* Ag(111) on CeO2(111): ML-r2SCAN+rVV10 with HSE06 band edges barrier height ΦBn 0.84 eV
* cubic Cd3BeS4 in P-43m, No. 215: ML-r2SCAN (remark: without LO-TO splitting) highest Γ-point phonon frequency 453 cm^-1
* tetragonal LaVO4 (lanthanum vanadate) in I4_1/amd, No. 141: ML-r2SCAN modulus of rigidity (G) 35.6 GPa
* 1L-PtSe2/TiN(100) interface: ML-r2SCAN+rVV10 with HSE06 band edges (remark: this method failed a lab check) barrier height ΦBn 0.49 eV
* orthorhombic Y2Si(101) surface in Fddd, No. 70: ML-r2SCAN γ_surf 1.14 J/m²
* orthorhombic Ba2AlSbSe2(001) surface in Pnma, No. 62: ML-r2SCAN ionization potential 3.30 eV
* monoclinic ordered Cs0.4Li0.6Br in C2/m, No. 12: ML-r2SCAN+rVV10 electron band mass 0.39 m_0
* NaCaGe2 in P4/mmm, (311) surface: ML-r2SCAN electron work function 2.83 eV
* monoclinic Hf4BC2 in C2/m, No. 12, neutral carbon vacancy, C-rich chemical potentials: ML-r2SCAN formation energy 2.72 eV
* NdLi4Pd in F-43m, (110) surface: ML-r2SCAN+rVV10 γ_surf 0.79 J/m²
* monoclinic CaMg3Pt in P2_1/m, No. 11: ML-r2SCAN modulus of rigidity (G) 19.9 GPa
* tetragonal Ba3Ce2O5F4(001) surface in I4/mmm, No. 139, from the bulk band edges: ML-r2SCAN ionization potential 4.49 eV
* monoclinic Co2VO3(PO4) in Cm, No. 8: ML-r2SCAN+U (remark: without LO-TO splitting) highest Γ-point phonon frequency 1077 cm^-1
* Nb(110) on MgGa2O4(001): ML-r2SCAN+rVV10 with HSE06 band edges barrier height ΦBn 0.85 eV
* monoclinic Pt8B2P in C2/m, No. 12: ML-r2SCAN predicted E_gap 0.00 eV
* amorphous Zn0.3Na0.3In0.28Ga0.12O1.05: ML-r2SCAN+rVV10 (remark: a learned potential made the glass) Young's modulus 76 GPa
* 1L-GaS/Ag(111) interface: ML-r2SCAN+rVV10 energy per unit area to separate the interface into unrelaxed slabs 0.44 J/m²
* triclinic Ag3Fe9Al(010) surface in P1, No. 1: ML-r2SCAN γ_surf 1.58 J/m²
* TiN(001) on LaPO4(010): ML-r2SCAN+rVV10 with HSE06 band edges barrier height ΦBn 2.21 eV
* amorphous Ta0.74Bi0.16Ti0.1O2.29: ML-r2SCAN+rVV10 (remark: a learned potential made the glass) Young's modulus 86 GPa
* Cmcm DyCl3(021) on P63/mmc MoSe2(0001): ML-r2SCAN+rVV10 (remark: this method failed a lab check) work per unit area to separate the interface into two free surfaces 0.17 J/m²
* 1L-PtSe2/Fe(110) interface: ML-r2SCAN+rVV10 energy per unit area to separate the interface into unrelaxed slabs 1.81 J/m²
* tetragonal RuGe2 in I4/mcm, No. 140: ML-OFR2 E_form -0.12 eV/atom
* tetragonal ZrTiGe(001) surface in I4/mmm, No. 139: ML-PBEsol electron work function 3.20 eV